Estimated by a model fitted to DFT

surrogate HSE06 predicts that O_Si bound to a nearest-neighbour Si vacancy in charge state 0 in 3C-SiC has a migration barrier of 7.07 eV. ML-predicted HSE06 predicts that P on Ge's site next to interstitial Na in zinc-blende SiGe (an ordered alloy) (remark: shallow levels aren't counted) has a location of ε(+2/0) above the valence band edge of 0.77 eV.